ML-DD-RSH-CAM with spin-orbit coupling gives Na3 Nb1 O5 Sr1 (P-1) an estimated energy band gap of 7.13 eV.

ML-r2SCAN gives a pair of Ca_Sr and Sr_Ca antisite defects in Ca1 Ir1 O6 Sr3 (P-1) (charge: 0) a formation energy of a pair of neighbouring anti-site defects of 0.43 eV.